Rough figures, taken from calculations and perturbed at random.

For reference, the approximate HSE06 bulk-to-interface segregation energy ΔE_seg (In₀.₅Al₀.₅As bulk reference) for Cl_i at the In₀.₅Al₀.₅As/InP(001) heterointerface (1.43 × 10¹⁴ atoms per square centimeter) (remark: a nearly equal site gives another shift) is about 0.16 eV.
Checked the approximate r2SCAN bulk-to-interface segregation energy ΔE_seg (GaN bulk reference) for Cd in place of Al or Ga at the interface of Al0.25Ga0.75N on GaN(0001) (2.85×10¹⁴ per cm²) and got -0.1 eV.
We report the approximate r2SCAN+rVV10 unrelaxed interfacial cleavage energy for monolayer phosphorene on Sb(01-12) as about 0.24 J m-2.
Based on approximate HSE06, the binding energy of the complex (positive means attraction) for (Ca_Al-Si_Al)[+2] from Ca_Al[+1] + Si_Al[+1] for the Ca_Al–Si_Al center in wurtzite AlN (P6₃mc, No. 186) is estimated at -0.31 eV.
Q: What is the approximate r2SCAN bulk-to-interface segregation energy ΔE_seg (GaN bulk reference) for interfacial Cd occupying Al or Ga lattice sites in the Al₀.₂₅Ga₀.₇₅N/GaN(0001) heterostructure (2.85 × 10¹⁴ atoms per square centimeter)? A: about -0.04 eV.
Based on approximate r2SCAN, the GB segregation energy E_seg per defect for Rh Σ11(113) GB + P (interstitial, site 1) is estimated at -1.2 eV.
For a system consisting of Sn_Ge or Sn_Si at the Si₀.₅Ge₀.₅/Ge(001) heterointerface (1.55 × 10¹⁴ atoms per square centimeter) (remark: the alloy is an ordered stand-in), the approximate r2SCAN E_seg (from bulk Ge) is 0.0 eV.
Approximate HSE06 binding energy of the complex (positive means attraction) for neutral defects for the P_C–Sn_C center in diamond (C): about -2.03 eV.
With the approximate HSE06 functional, the binding energy of the complex (positive means attraction) for neutral defects for the Ga_Ti–Mg_Ti center in rutile TiO₂ (P4₂/mnm, No. 136) (remark: sensitive to the host's soft mode; Ga_Ti–Mg_Ti(0) may not be converged) works out to about 0.22 eV.
In this work, the conduction band offset E_c(β-Al₀.₅In₀.₂₅Ga₁.₂₅O₃) − E_c(β-Al₀.₅Ga₁.₅O₃) for the interface of β-(AlₓGa₁₋ₓ)₂O₃ (x = 0.25) with β-Al₀.₅In₀.₂₅Ga₁.₂₅O₃, (001) orientation, at the in-plane lattice constant of β-Al₀.₅Ga₁.₅O₃ at the approximate dielectric-dependent hybrid + spin-orbit coupling level is 0.0 eV.
The upper bound on the 3D migration barrier obtained with approximate r2SCAN for Al diffusing interstitially in zircon-type HfSiO₄ (I4₁/amd, No. 141, triply positive) is about 2.49 eV.
The approximate r2SCAN prediction for the E_seg (from bulk Si) of substitutional Tl on Ge or Si sites at the Si₀.₇₅Ge₀.₂₅/Si(110) interface (0.6 × 10¹⁴ atoms per square centimeter) (remark: the alloy is an ordered stand-in) is about -0.11 eV.
Approximate HSE06 E_seg (from bulk Ge) for H_i at the Si₀.₅Ge₀.₅/Ge(001) heterointerface (1.55 × 10¹⁴ atoms per square centimeter) (remark: the alloy is an ordered stand-in): -0.2 eV.
Result for a cubic Rb₂S(111)/orthorhombic BaTiO₃(100) junction, approximate r2SCAN+rVV10 level, W_sep: about 0.5 J m-2.
